Surrogate-model predictions

Compound; Method; Remark; Ideal work of separation [J/m^2]
P42/mnm SnO2(110) on Pnnm CaBr2(010); ML-estimated r²SCAN+rVV10; -; 1.19
hexagonal Zn(0001)/hexagonal close-packed Os(10-10) interface; ML-estimated r²SCAN+rVV10; -; 3.77
Cmcm ScGe2(010) on Pnma LaFeO3(100); ML-estimated r²SCAN+rVV10; this method failed a lab check: work of separation; 1.88
Al3Sc(111) on Ni2B(101) (CuAl2 structure); ML-estimated r²SCAN+rVV10; this method has passed no lab check, and failed one on pairs that react; 3.78
tetragonal V3B2(100)/rhombohedral La4Ti3O12(01-12) interface; ML-estimated r²SCAN+rVV10; this method failed a lab check: work of separation; 2.37
F-43m Li2AgSb(100) on F-43m BAs(100); ML-estimated r²SCAN+rVV10; -; 1.25
hexagonal AlN(0001)B/rhombohedral RbSmO2(0001) interface; ML-estimated r²SCAN+rVV10; -; 0.82
body-centered cubic Li(100)/hexagonal MoSe2(0001) interface; ML-estimated r²SCAN+rVV10; this method failed a lab check: work of separation; 0.93
TaN(11−20) (ε-TaN type) with a Sr(001) overlayer; ML-estimated r²SCAN+rVV10; this method has passed no lab check, and failed one on pairs that react; 1.9
P3m1 CuScS2(11-20) on Fdd2 Ba3P4(110); ML-estimated r²SCAN+rVV10; -; 1.05
tetragonal AgAuF4(101)/tetragonal CuGaSe2(101) interface; ML-estimated r²SCAN+rVV10; -; 0.92
scheelite-type CaWO4(112)/ε-GaSe(0001) interface; ML-estimated r²SCAN+rVV10; -; 0.25
hexagonal close-packed Os(0001)/NaCl-type NaI(100) interface; ML-estimated r²SCAN+rVV10; this method failed a lab check: work of separation; 0.54
Fm-3m PtSn2(111) on P-3m1 Ag2F(01-11); ML-estimated r²SCAN+rVV10; -; 1.15
body-centered cubic W(100)/body-centered cubic Li(110) interface; ML-estimated r²SCAN+rVV10; -; 2.28
trigonal Ti3O(10-10)/monoclinic InTaO4(010) interface; ML-estimated r²SCAN+rVV10; this method failed a lab check: work of separation; 3.31
Cmce Ga(001) on F-43m GaAs(110); ML-estimated r²SCAN+rVV10; this method failed a lab check: work of separation; 0.92
cubic perovskite RbCaF3(110)/B3 AlSb(110) interface; ML-estimated r²SCAN+rVV10; -; 1.15
monoclinic TaSb2(10-1)/rhombohedral Fe2O3(01-12) interface; ML-estimated r²SCAN+rVV10; this method failed a lab check: work of separation; 0.68
rhombohedral NaYS2(0001)/orthorhombic BaCu2S2(100) interface; ML-estimated r²SCAN+rVV10; -; 1.13
tetragonal Cu2ZnGeS4(110)/orthorhombic YAlO3(100) interface; ML-estimated r²SCAN+rVV10; -; 0.99
rock-salt NbN(100)/orthorhombic TlF3(010) interface; ML-estimated r²SCAN+rVV10; this method failed a lab check: work of separation; 4.17
P4/mmm FePt(101) on Pnma BaCO3(001); ML-estimated r²SCAN+rVV10; this method failed a lab check: work of separation; 0.37
Pm-3m Ni3Si(111) on R-3c Cr2O3(0001); ML-estimated r²SCAN+rVV10; this method failed a lab check: work of separation; 1.86